Ge/SiGe (Ge content 59.375%) heterojunction, pseudomorphic on Ge₀.₉Sn₀.₁(001) by ML-HSE06 + SOC (remark: this method failed a lab check) → conduction band offset E_c(second layer) − E_c(first layer) -0.22 eV